A fitted model's guesses (not simulated directly):

| formula | symmetry | functional | hole effective mass m_p* [m_e] |
|---|---|---|---|
| Fe9Si2O16(BO3) | Cm | ML-r²SCAN | 3.7 |